Estimated by a model fitted to DFT

ML-HSE06 gives an interstitial Cr atom and Y occupying one La site on neighbouring sites in hexagonal La2O3 (remark: shallow levels aren't counted) a +2/+1 thermodynamic level (from VBM) of 2.9 eV.
estimated HSE06 gives a nearest-neighbor pair of Fe on the In site and C substituting for In in bixbyite In2O3 (remark: shallow levels aren't counted) a +2/+1 thermodynamic level (from VBM) of 0.6 eV.
surrogate HSE06 gives Si on Hf's site next to W on Hf's site in polar orthorhombic HfO2 (remark: shallow levels aren't counted) a position of the +1/0 level above the VBM of 3.74 eV.
ML-HSE06 gives B occupying one Zr site and substitutional Ti on the Zr site on neighbouring sites in monoclinic ZrO2 (remark: shallow levels aren't counted) a transition level above valence band (+3/+2) of 0.25 eV.